Surrogate-model predictions

Ta on Al's site next to Zn on Al's site in theta-Al2O3 in C2/m was studied in ML-estimated HSE, where its binding energy E<sub>b</sub> (positive if bound) for neutral defects equals 4.76 eV.
A bismuth-on-carbon substitution complexed with a titanium-on-carbon substitution in 4H-silicon carbide was studied in surrogate HSE, where its binding energy E<sub>b</sub> (positive if bound) for Bi<sub>C</sub><sup>-1</sup> + Ti<sub>C</sub><sup>0</sup> -> (Bi<sub>C</sub>–Ti<sub>C</sub>)<sup>-1</sup> equals 0.47 eV.
Within ML-estimated HSE, manganese interstitial migration in rhombohedral lanthanum aluminum oxide (singly positive) is found to have a migration barrier of 1.56 eV.
Within ML-r²SCAN, diffusion of the C<sub>O</sub>-v<sub>O</sub> complex in tetragonal stannous oxide (net charge 0) is found to have a migration barrier of 1.52 eV.
Within ML-HSE, a lutetium-on-hafnium substitution complexed with a missing hafnium atom in baddeleyite-type hafnium dioxide is found to have a binding energy E<sub>b</sub> (positive if bound) for Lu<sub>Hf</sub><sup>-1</sup> + v<sub>Hf</sub><sup>-2</sup> -> (Lu<sub>Hf</sub>–v<sub>Hf</sub>)<sup>-3</sup> of -0.02 eV.
A beryllium-on-indium substitution complexed with fluorine in an interstitial position in bixbyite indium sesquioxide was studied in ML-estimated HSE (remark: shallow levels aren't counted), where its E<sub>CBM</sub> - E(−2/−1) equals 0.65 eV.
A chlorine-on-oxygen substitution complexed with carbon in an interstitial position in magnesia (MgO) was studied in estimated HSE (remark: shallow levels aren't counted), where its E(0/+1) - E<sub>VBM</sub> equals 4.15 eV.
Within estimated HSE, a phosphorus-on-nitrogen substitution complexed with hydrogen in an interstitial position in aluminum nitride (AlN) (remark: shallow levels aren't counted) is found to have an E(−1/+1) - E<sub>VBM</sub> of 3.41 eV.